Within ML-r²SCAN, tetragonal La₂NbP₄ (I4̄2d) is found to have a predicted band gap with SOC of 0.00 eV.